Estimates from a network trained on simulations for possibly hypothetical materials:

Compound  Space group  Method  Result
monoclinic KCu$_{2}$ICl$_{2}$  Pc  ML-DFT-HSE06  clamped-ion dielectric permittivity ε(∞) 3.37
monoclinic CsRb$_{2}$Pb$_{2}$F$_{7}$  C2/m  ML-DFT-r2SCAN  electronic part of the relative permittivity at the r²SCAN level 2.54
CsCl  P2/m  ML-r2SCAN and r2SCAN+rVV10  clamped-ion dielectric permittivity ε(∞) 2.47
monoclinic CdAu$_{2}$Br$_{2}$F$_{6}$  P2$_{1}$/c  ML-DFT-HSE06  clamped-ion dielectric permittivity ε(∞) 3.17
low-temperature orthorhombic La$_{2}$CuO$_{4}$  -  ML-DFT-HSE06  clamped-ion dielectric permittivity ε(∞) 4.74
KMg2Ti2Ga5O14  C2/c  ML-DFT-r2SCAN  clamped-ion dielectric permittivity ε(∞) 3.65
monoclinic KVPt$_{2}$S$_{7}$  C2  ML-DFT-HSE06  clamped-ion dielectric permittivity ε(∞) 8.5
TaReO6  C2/m  ML-DFT-r2SCAN  clamped-ion dielectric permittivity ε(∞) 4.97
triclinic Sr$_{9}$LiYCdAs$_{5}$P$_{3}$  P-1  ML-DFT-r2SCAN  electronic part of the relative permittivity at the r²SCAN level 8.1
AgAlSiTe4  Cc  ML-DFT-r2SCAN  electronic part of the relative permittivity at the r²SCAN level 8.5
rhombohedral CuZnAl(BO$_{3}$)$_{2}$F  R3  ML-DFT-r2SCAN  clamped-ion dielectric permittivity ε(∞) 3.17
CaCoP4O12  C2/c  ML-r2SCAN+U and HSE06  clamped-ion dielectric permittivity ε(∞) 2.48
MgIn6Te2O16  I4/m  ML-DFT-r2SCAN  electronic part of the relative permittivity at the r²SCAN level 4.13
Ba3PbS4  Pm-3m  ML-DFT-r2SCAN  electronic part of the relative permittivity at the r²SCAN level 6.39
monoclinic Zn$_{4}$V$_{2}$O$_{9}$  P2$_{1}$  ML-DFT-HSE06  clamped-ion dielectric permittivity ε(∞) 3.90
triclinic TlSr$_{2}$Al$_{2}$F$_{11}$  P1  ML-DFT-r2SCAN  electronic part of the relative permittivity at the r²SCAN level 2.31
Bi4Se3SCl4  Cmm2  ML-DFT-r2SCAN  electronic part of the relative permittivity at the r²SCAN level 8.1
triclinic Sr$_{4}$Ta$_{4}$IN$_{9}$  P-1  ML-DFT-HSE06  clamped-ion dielectric permittivity ε(∞) 5.15
monoclinic RhVS$_{3}$  P2$_{1}$/c  ML-DFT-HSE06  clamped-ion dielectric permittivity ε(∞) 15.0
triclinic H$_{32}$C$_{29}$SO$_{9}$  P-1  ML-DFT-r2SCAN  electronic part of the relative permittivity at the r²SCAN level 2.78
monoclinic K$_{8}$CaBe$_{4}$P$_{6}$  Cm  ML-DFT-r2SCAN  clamped-ion dielectric permittivity ε(∞) 4.61
PbSn2GeTe4  Pm  ML-DFT-r2SCAN  electronic part of the relative permittivity at the r²SCAN level 23.0
orthorhombic Ag$_{2}$AlBO$_{4}$  Pca2$_{1}$  ML-DFT-r2SCAN  electronic part of the relative permittivity at the r²SCAN level 4.21
trigonal Ca$_{4}$SnGeSe$_{3}$S$_{3}$  P3$_{1}$  ML-DFT-HSE06  clamped-ion dielectric permittivity ε(∞) 7.36